Within ML-r²SCAN, CaCo2Si2 in I4/mmm, No. 139 is found to have a bulk resistivity at room temperature of 10.9 μΩ cm.

Within ML-r²SCAN with hybrid band edges, Ga0.8Sc0.2O1.5 deposited on GaP (remark: a learned potential made the glass; this method failed a lab check) is found to have a ΔEc (Ga0.8Sc0.2O1.5 relative to GaP) of -0.05 eV.

The (110) surface of Ti3CoRh in I4mm, No. 107 was studied in ML-r²SCAN, where its work function φ equals 4.17 eV.

Within ML-r²SCAN, YAgTi2Ga2 in P-3m1, No. 164 is found to have a ΔEf of -0.43 eV/atom.

K4Na2Cr3H6F24 in Pbca, No. 61 was studied in ML-r²SCAN+U, where its rigidity modulus equals 12.0 GPa.

The Y self-interstitial in YMo2N5 in P4212, No. 90 was studied in ML-HSE06 (remark: further charges may be stable), where its donor level (+1/0) above Ev equals 1.77 eV.

Within ML-r²SCAN, LaNi4Pt in F-43m, No. 216 is found to have a ΔEf of -0.27 eV/atom.

The (100) surface of Cs2Li2CeS4 in C2/m, No. 12 was studied in ML-r²SCAN+rVV10, where its ionization energy equals 3.45 eV.